Neural-network predictions (not first-principles results).

compound, symmetry, theory, C12 [GPa]
BaSi₂Al₄, #65, ML-r2SCAN, 41
Y₃LaCa₁₀Sb₁₂, #71, ML-r2SCAN+rVV10, 26
Ga₄Cd₂Te₈P₄S₅, #2, ML-r2SCAN+rVV10, 12
Ca4Sc3Ag, P4/mmm, ML-r2SCAN, 16
Hf₃Y₂CsN₆, #164, ML-r2SCAN, 92
ordered Ta₀.₂₅Nb₀.₇₅Te₂, #10, ML-r2SCAN, 20
Pt₁₂Ga₂NbTi, #187, ML-r2SCAN, 202
Sr2CuGe2O7, P-421m, ML-r2SCAN and HSE06, 76
ordered HfGa₁.₅Al₀.₅, #65, ML-r2SCAN, 67
Cu₄LiB₉C₁₂N₉I₅, #1, ML-r2SCAN, 35
ScTiPd4Cr2, P4/mmm, ML-r2SCAN, 113
ReW₂B₂, #127, ML-r2SCAN, 226
IrCd₃BaO₆, #5, ML-r2SCAN, 95
Au₂VAlSc₂Hf, #38, ML-r2SCAN, 95
Ga₄Mg₉Ba₃O₁₆F₄, #89, ML-r2SCAN, 79
AlCdZr₂, #123, ML-r2SCAN, 71